Predictions of a model fitted to DFT:

| Formula | Space group | Case | Method | Result |
|---|---|---|---|---|
| tetragonal CuCo2Fe8(001) surface | I4/m, tetragonal | - | ML-RPBE | ΔE_H (RPBE) -0.4 eV |
| MgOsO4 | Cmmm | (010) surface | ML-RPBE | H2O adsorption energy (RPBE) -0.6 eV |